Estimated by a model fitted to DFT

Q: What does estimated DFT-HSE06 give for the O$_\text{i}$–Mg$_\text{Hf}$ complex in polar orthorhombic HfO$_2$ in Pca2$_1$?
A: The complex binding energy (Fermi level at the host's own trapped hole's level, positive means attraction) is 0.51 eV.

Q: What does ML-estimated DFT-r2SCAN give for Ta migration by the interstitial mechanism in SiC in F-43m (3C, charge +2)?
A: The migration barrier is 1.96 eV.